HfZrRh4Al2 (space group P4/mmm)
functional: ML-r2SCAN meta-GGA
interband ε2 (1.25 eV): 18

Na<sub>3</sub>Sr<sub>2</sub>CoGe<sub>20</sub>Ru<sub>18</sub> (space group P3m1, #156)
functional: ML-r2SCAN meta-GGA
interband ε2 (1.25 eV): 17

Cd<sub>4</sub>SiBiSb<sub>3</sub>P<sub>3</sub> (space group R3m, #160)
functional: ML-r2SCAN meta-GGA
interband ε2 (1.25 eV): 6

Mg<sub>6</sub>Pd<sub>5</sub>Cu (space group Immm, #71)
functional: ML-r2SCAN meta-GGA
interband ε2 (1.25 eV): 5.0

Ti<sub>3</sub>CuIn (space group C2/m, #12)
functional: ML-r2SCAN meta-GGA
interband ε2 (1.25 eV): 33

YSnSi (space group Cmcm)
functional: ML-r2SCAN meta-GGA
interband ε2 (1.25 eV): 21

Nd3LuB2P2Ir7Ru3 (space group R-3m)
functional: ML-r2SCAN meta-GGA
interband ε2 (1.25 eV): 27

SrAu3Ga2 (space group P6/mmm)
functional: ML-r2SCAN meta-GGA
interband ε2 (1.25 eV): 22

Ba<sub>2</sub>CuFe<sub>3</sub>Pd<sub>4</sub> (space group P-4m2, #115)
functional: ML-r2SCAN meta-GGA
interband ε2 (1.25 eV): 25

ZrScIn<sub>8</sub>Pd (space group I4/mmm, #139)
functional: ML-r2SCAN meta-GGA
interband ε2 (1.25 eV): 40

Mg<sub>2</sub>NiAuN (space group R3m, #160)
functional: ML-r2SCAN meta-GGA
interband ε2 (1.25 eV): 21

Mo2HfAl4 (space group R-3m)
functional: ML-r2SCAN meta-GGA
interband ε2 (1.25 eV): 29

K6Sb2PSe3 (space group C2/m)
functional: ML-r²SCAN+rVV10
interband ε2 (1.25 eV): 0.9

Hf<sub>3</sub>Zr<sub>3</sub>In<sub>4</sub>C<sub>4</sub> (space group I4, #79)
functional: ML-r2SCAN meta-GGA
interband ε2 (1.25 eV): 26

Ba<sub>5</sub>Ca<sub>7</sub> (space group Pmm2, #25)
functional: ML-r2SCAN meta-GGA
interband ε2 (1.25 eV): 18

Mg<sub>2</sub>W<sub>2</sub>Al (space group P4/mbm, #127)
functional: ML-r2SCAN meta-GGA
interband ε2 (1.25 eV): 21

In<sub>3</sub>Ga<sub>5</sub> (space group Cmcm, #63)
functional: ML-r2SCAN meta-GGA
interband ε2 (1.25 eV): 70

Mn<sub>2</sub>Pd<sub>3</sub>Al (space group Pmmn, #59)
functional: ML-r2SCAN meta-GGA
interband ε2 (1.25 eV): 32

VCrGe<sub>2</sub> (space group Cmmm, #65)
functional: ML-r2SCAN meta-GGA
interband ε2 (1.25 eV): 24

Ba<sub>3</sub>PS<sub>2</sub> (space group I4/mmm, #139)
functional: ML-r²SCAN+rVV10
interband ε2 (1.25 eV): 0.54

MgNi2Au6 (space group C2/m)
functional: ML-r2SCAN meta-GGA
interband ε2 (1.25 eV): 25

Zn<sub>2</sub>Zr (space group Cmcm, #63)
functional: ML-r2SCAN meta-GGA
interband ε2 (1.25 eV): 27

La<sub>3</sub>Mg<sub>12</sub>Po<sub>2</sub>Se<sub>21</sub> (space group I4/mmm, #139)
functional: ML-r2SCAN meta-GGA
interband ε2 (1.25 eV): 1.3

SnNiCu<sub>4</sub> (space group P-6m2, #187)
functional: ML-r2SCAN meta-GGA
interband ε2 (1.25 eV): 23